Ba2NpU4S2O12 (space group Amm2)
functional: ML-hybrid DFT (HSE06)
ε_inf: 5.14

SrMgZn2Cd2P4 (space group P-4, No. 81)
functional: ML-DFT (r2SCAN)
clamped-ion permittivity ε∞ computed with the r2SCAN functional: 10.0